A fitted model's guesses for possibly hypothetical materials.

When amorphous Al15.1W12.8Si9.8O25.5N36.8 is calculated with ML-r²SCAN+rVV10 (remark: a learned potential made the glass), the mass density is 5.57 g/cm3. When the SrO-terminated cubic perovskite-structured SrTiO3 (001)/Zn (0001) interface is calculated with ML-r²SCAN+rVV10 with HSE06 band edges, the n-type Schottky barrier height is 0.80 eV. When a (010) slab of Ge6Mg3Mn2Ni4 (Cm) is calculated with ML-DFT (r2SCAN), the work function is 4.34 eV. We ran ML-hybrid DFT (HSE06) on CrF3·9H2O (R3) and found that its predicted electronic band gap is 6.18 eV. When Ba2Be2La12O19Te3 (P-1) is calculated with ML-DFT (r2SCAN), the formation energy from the elements is -3.33 eV per atom. When amorphous Hf-Al-Si-O (cation ratio Hf:Al:Si = 46:45:9) is calculated with ML-r²SCAN+rVV10 (remark: a learned potential made the glass), the Young's modulus E is 145 GPa. When Pd2Ge on Si(110) is calculated with ML-r²SCAN with HSE06 band edges (remark: this method failed a lab check), the n-type Schottky barrier height is 0.58 eV. When a NbB/β-Ga2O3 (100) Schottky junction is calculated with ML-DFT (r2SCAN), the areal energy density of the interface is 0.97 J m-2. When the V_O defect in MgO5Pt2 (Cmcm) (under the most favorable growth conditions for the defect) is calculated with ML-r²SCAN with HSE06 band edges (remark: further charges may be stable), the defect formation energy at mid-gap is 1.45 eV. When Sn12Se3SO24 (Cmcm) is calculated with ML-r²SCAN and r²SCAN+rVV10, the static dielectric constant ε0 is 15.0. We ran ML-DFT (r2SCAN) on amorphous Si27.82Al10.05Sr0.77O41.11N20.25 (remark: a learned potential made the glass) and found that its predicted energy gap including band tails is 3.71 eV. When a (001) slab of CaNb2O4 (Pnma) is calculated with ML-r²SCAN+U+rVV10, the ionisation energy is 3.48 eV. We ran ML-hybrid DFT (HSE06) on amorphous Si64Al36 oxynitride with 29% N (remark: a learned potential made the glass) and found that its predicted energy gap including band tails is 4.67 eV. We ran ML-DFT (r2SCAN) on a CaTc/a-Al2O3 stack (remark: a learned potential made the glass; this method failed a lab check) and found that its Φm,eff is 3.28 eV. We ran ML-hybrid DFT (HSE06) on the Si_V defect in yttrium orthovanadate (I41/a) (remark: further charges may be stable) and found that its acceptor ionization energy (0/-) is 0.94 eV. We ran ML-DFT (r2SCAN) on Cu5Pt4 (I4/mmm) and found that its plasma energy ħω_p is 5.27 eV.